amorphous La₂₂.₈Si₁₅.₈B₂O₄₀.₄N₁₉; ML-r²SCAN+rVV10 (remark: a learned potential made the glass); formation energy: -2.80 eV/atom
Al₆Sr₄O₁₂S in I-43m; ML-PBE0; estimated band gap: 5.28 eV
Bi₃PaBa₂ in C2/m; ML-DFT (r2SCAN); shear modulus: 20.1 GPa
TiZr₁₄Sc in Amm2; ML-DFT (r2SCAN); plasma frequency: 2.38 eV